Estimates, from a fitted model

ML-estimated Young modulus [GPa]:
Ge$_3$Hg$_6$O$_9$V$_4$, 80
Nb0.37Ti0.63C, 500
HoSb$_3$, 69
Ce2Ho2Si3, 100
Ti$_{0.54}$V$_{0.46}$C, 480
Pd$_{1.71}$Mn$_{0.29}$Si, 140
Mo$_{0.04}$W$_{0.96}$C$_{1.007}$, 657
Ba$_9$O$_{12}$Ru$_2$ (Pnma, No. 62), 90
Ti0.7V0.3C (Fm-3m), 480
BSiV, 370
Ta0.88V0.12C (Fm-3m), 512
C$_2$Nd$_2$O$_{13}$W$_2$ (P$\bar{1}$, No. 2), 100
Ba$_{0.63}$K$_{0.37}$Fe$_2$As$_2$, 90
YbS5, 33
Ga$_4$Mo$_3$OsRh$_2$, 240
Si$_{0.16}$B$_{1.84}$Ru (Pmmn, No. 59), 370